Every entry in this file is a machine-learned estimate of what the listed functional would return, not a calculated or measured result. Some random noise has been added.

Method: estimated HSE06; property: defect binding energy (pair and separate parts all uncharged, positive means bound); structure: the S-on-Si substitution adjacent to the Ba-on-Si substitution in SiGe, ordered as zinc blende (the real alloy is random); value: about 1.8 eV.
Based on estimated HSE06, the pair binding energy (neutral charge states, negative if unbound) for the Sr_Ge substitutional defect and substitutional vanadium on the Ge site side by side in Ge is estimated at about 2.7 eV.
In estimated HSE06, the binding energy (drop in energy from two distant neutral defects to one neutral pair) associated with a defect pair in SiGe, ordered as zinc blende (the real alloy is random) with Co at an interstitial site next to a single Co atom replacing Si is 1.9 eV.
For interstitial S and substitutional Ru side by side in Si (Fd-3m), the association energy (energy released on pairing, with all species neutral) expected from estimated HSE06 is about 1.3 eV.
With estimated HSE06, the binding energy (energy released when two neutral defects form a neutral pair) for a pair of adjacent defects in SiGe, ordered as zinc blende (the real alloy is random) comprising one Cu atom in place of a host Si atom and the O-on-Ge substitution is about 1.7 eV.
In the estimated HSE06 description of a single Cr interstitial adjacent to a single vacancy in Si (Fd-3m), the neutral-pair binding energy is 2.8 eV.
Density functional theory with estimated HSE06 puts the neutral complex binding energy for SiGe (F-43m) with Fe at a site normally held by Ge sitting right next to Li occupying one Ge site at 0.79 eV.
The predicted neutral binding energy (referenced to the two isolated neutral defects, positive if pairing is favoured) for the Fe_Ge substitutional defect paired with Be on the Ge sublattice at nearest-neighbour distance in SiGe (F-43m), using estimated HSE06, is 0.22 eV.
The estimated HSE06 functional places the neutral-pair binding energy for a single Pt atom replacing Ge as a nearest neighbour of one Fe atom in an interstitial position in SiGe (F-43m) at 1.71 eV.
At the estimated HSE06 level, the neutral binding energy (referenced to the two isolated neutral defects, positive if pairing is favoured) for a defect pair in Ge (Fd-3m) with the Ti interstitial next to F substituting for Ge is 2.7 eV.
For one Sc atom in an interstitial position taken up by a vacant lattice site in silicon, the estimated HSE06 pair dissociation energy (energy needed to split the neutral pair into isolated neutral defects) is 2.9 eV.
